# Properties predicted by machine learning for possibly hypothetical materials (not first-principles results)

ML-HSE06 predicts that the (001) Sc2PdBaO6 surface [P21/c] (from the bulk band edges) has an ionization potential (IP) of 4.58 eV.
ML-HSE06 predicts that the (101) VCaO3 surface [Cmcm] (from the bulk band edges) has an ionization potential (IP) of 5.21 eV.